{"formula": "lanthanum magnesium hexaaluminate (LaMgAl₁₁O₁₉)", "sg": "#186", "xc": "ML-r2SCAN meta-GGA", "peak electromechanical coupling k² of the shear thickness mode [%]": 1.0}
{"formula": "ordered Zn₀.₅Cd₀.₅S", "sg": "#5", "xc": "ML-r2SCAN meta-GGA", "peak electromechanical coupling k² of the shear thickness mode [%]": 2.4}
{"formula": "Ca2Zr2CrGe3O14", "sg": "P21", "xc": "ML-r2SCAN meta-GGA", "peak electromechanical coupling k² of the shear thickness mode [%]": 3.0}
{"formula": "Sr₃Mg₃CdF₁₄", "sg": "#119", "xc": "ML-r2SCAN meta-GGA", "peak electromechanical coupling k² of the shear thickness mode [%]": 1.9}
{"formula": "KBVO₄F", "sg": "#9", "xc": "ML-r2SCAN meta-GGA", "peak electromechanical coupling k² of the shear thickness mode [%]": 6.9}
{"formula": "CrPSbO6", "sg": "P42nm", "xc": "ML-r2SCAN+U and HSE06", "peak electromechanical coupling k² of the shear thickness mode [%]": 0.3}
{"formula": "ordered Mg₀.₈Zn₀.₂O", "sg": "#79", "xc": "ML-r2SCAN meta-GGA", "peak electromechanical coupling k² of the shear thickness mode [%]": 1.4}
{"formula": "Bi(PO₃)(OH)₂", "sg": "#4", "xc": "ML-r2SCAN+rVV10 and HSE06", "peak electromechanical coupling k² of the shear thickness mode [%]": 9.2}
{"formula": "Na₅Gd₄Si₄O₁₆F", "sg": "#82", "xc": "ML-r2SCAN meta-GGA", "peak electromechanical coupling k² of the shear thickness mode [%]": 0.7}
{"formula": "Cs₄SnSb₂Se", "sg": "#121", "xc": "ML-r2SCAN+rVV10 and r2SCAN", "peak electromechanical coupling k² of the shear thickness mode [%]": 1.3}
{"formula": "Sr₃Sc₅Cd₂As₅O₅", "sg": "#9", "xc": "ML-r2SCAN meta-GGA", "peak electromechanical coupling k² of the shear thickness mode [%]": 1.9}
{"formula": "PbTiO₄", "sg": "#109", "xc": "ML-r2SCAN meta-GGA", "peak electromechanical coupling k² of the shear thickness mode [%]": 0.5}
{"formula": "Hg(O₂)₂F₂", "sg": "#29", "xc": "ML-r2SCAN+rVV10 and HSE06", "peak electromechanical coupling k² of the shear thickness mode [%]": 1.5}
{"formula": "CoSF", "sg": "#92", "xc": "ML-r2SCAN meta-GGA", "peak electromechanical coupling k² of the shear thickness mode [%]": 0.1}
{"formula": "Mg₂Mn₃O₈", "sg": "#160", "xc": "ML-r2SCAN+U and HSE06", "peak electromechanical coupling k² of the shear thickness mode [%]": 1.1}
{"formula": "FeV(As2O7)2", "sg": "P1", "xc": "ML-r2SCAN+U and HSE06", "peak electromechanical coupling k² of the shear thickness mode [%]": 1.7}
{"formula": "YAsO₃", "sg": "#160", "xc": "ML-r2SCAN meta-GGA", "peak electromechanical coupling k² of the shear thickness mode [%]": 9.0}
{"formula": "HgTiGe₃O₉", "sg": "#188", "xc": "ML-r2SCAN meta-GGA", "peak electromechanical coupling k² of the shear thickness mode [%]": 0.1}
{"formula": "ordered Cd₀.₈Mg₀.₂O", "sg": "#79", "xc": "ML-r2SCAN meta-GGA", "peak electromechanical coupling k² of the shear thickness mode [%]": 8.4}
{"formula": "KAgGeO₃", "sg": "#33", "xc": "ML-r2SCAN meta-GGA", "peak electromechanical coupling k² of the shear thickness mode [%]": 5.8}
{"formula": "NpOI3", "sg": "P212121", "xc": "ML-r2SCAN+U and HSE06", "peak electromechanical coupling k² of the shear thickness mode [%]": 0.7}
{"formula": "Mg₂AlTaSb₄", "sg": "#31", "xc": "ML-r2SCAN meta-GGA", "peak electromechanical coupling k² of the shear thickness mode [%]": 0.5}
{"formula": "RbLiGeO₃", "sg": "#33", "xc": "ML-r2SCAN meta-GGA", "peak electromechanical coupling k² of the shear thickness mode [%]": 4.7}
{"formula": "Ag₂InAlTe₄", "sg": "#121", "xc": "ML-r2SCAN+rVV10 and r2SCAN", "peak electromechanical coupling k² of the shear thickness mode [%]": 0.3}